AlSiNaOxNy glass (Al:Si:Na = 40:38:22, O:N = 50:50); ML-r2SCAN (remark: a learned potential made the glass); dielectric constant κ (static) 8